Estimates for ideal, clean interfaces

## tetragonal CoPt(100)/cubic perovskite RbGeI3(110)
ML-predicted r²SCAN+rVV10 results
remark: this method failed a lab check: work of separation
work of separation: 1.57 J/m2

## cubic Tl2PtCl6(111)/SiO2(001) (I-42d)
ML-predicted r²SCAN+rVV10 results
work of separation: 0.64 J/m2

## fluorite-type DyH2(111)/orthorhombic Ag3Sn(021)
ML-predicted r²SCAN+rVV10 results
work of separation: 1.56 J/m2

## β-BaCu4S3(011)/hexagonal YSF(10-10)
ML-predicted r²SCAN+rVV10 results
work of separation: 0.81 J/m2

## hexagonal CuScO2(11-20)/orthorhombic Pb2OClF(010)
ML-predicted r²SCAN+rVV10 results
work of separation: 0.56 J/m2

## tetragonal TiAl3(001)/tetragonal Ba3SiO5(110)
ML-predicted r²SCAN+rVV10 results
remark: this method failed a lab check: work of separation
work of separation: 1.68 J/m2

## cubic SrTe(100)/cubic Li2AgSb(100)
ML-predicted r²SCAN+rVV10 results
work of separation: 0.87 J/m2

## monoclinic BiSe2(100)/B1 LiF(100)
ML-predicted r²SCAN+rVV10 results
work of separation: 0.24 J/m2

## hexagonal NiSb(10-10)/cubic Si(100)
ML-predicted r²SCAN+rVV10 results
remark: this method failed a lab check: work of separation
work of separation: 1.81 J/m2

## monoclinic Li3TaO4(001)/cubic perovskite RbGeI3(100)
ML-predicted r²SCAN+rVV10 results
work of separation: 0.41 J/m2

## body-centered cubic Li(110)/cubic Laves phase ScNi2(111)
ML-predicted r²SCAN+rVV10 results
work of separation: 2.24 J/m2

## cubic CoSi2(110)/C49 ZrSi2(021)
ML-predicted r²SCAN+rVV10 results
work of separation: 2.92 J/m2

## P4/mmm CuAu(001) on I4/m Nb5Se4(100)
ML-predicted r²SCAN+rVV10 results
work of separation: 1.34 J/m2

## D03 LaMg3(100)/scheelite-type CaWO4(001)
ML-predicted r²SCAN+rVV10 results
remark: this method failed a lab check: work of separation
work of separation: 1.05 J/m2

## Ag(111) on TaB(111) (CrB structure)
ML-predicted r²SCAN+rVV10 results
remark: this method has passed no lab check, and failed one on pairs that react
work of separation: 2.52 J/m2

## trigonal La2O3(01-11)/hexagonal SrIn2P2(0001)
ML-predicted r²SCAN+rVV10 results
work of separation: 1.26 J/m2

## tetragonal NbTe4(111)/hexagonal ZrB2(10-11)
ML-predicted r²SCAN+rVV10 results
work of separation: 2.04 J/m2

## hexagonal SrIn2P2(0001)/trigonal CaZn2As2(0001)
ML-predicted r²SCAN+rVV10 results
work of separation: 1.26 J/m2

## hexagonal TiSe(10-10)/orthorhombic CaBr2(010)
ML-predicted r²SCAN+rVV10 results
remark: this method failed a lab check: work of separation
work of separation: 0.63 J/m2

## cubic V3Ge(100)/monoclinic Pt5Se4(001)
ML-predicted r²SCAN+rVV10 results
work of separation: 2.88 J/m2

## cubic FeRh(100)/rhombohedral Ni3C(10-14)
ML-predicted r²SCAN+rVV10 results
work of separation: 4.57 J/m2

## Pnnm CuSe2(010) on Immm Na2PtO2(001)
ML-predicted r²SCAN+rVV10 results
remark: this method failed a lab check: work of separation
work of separation: 0.53 J/m2

## rhombohedral AgScO2(0001)/wurtzite-derived Mg2PN3(100)
ML-predicted r²SCAN+rVV10 results
work of separation: 1.74 J/m2

## Im-3m W(100) on Pnma TiB(101)
ML-predicted r²SCAN+rVV10 results
work of separation: 6.08 J/m2